the Ca0.5Pb0.5Zr0.25Hf0.75O3/AgTaO3 interface (substrate: LaScO3(001)) was studied in an ML model of a dielectric-dependent hybrid with spin–orbit coupling (remark: this method failed a lab check), where its conduction band offset E_c(AgTaO3) − E_c(Ca0.5Pb0.5Zr0.25Hf0.75O3) equals -1.65 eV.